{"formula": "Al₃Ag₁₃(010) surface", "sg": "Amm2", "xc": "ML-r²SCAN", "surface energy [J/m2]": 1.00}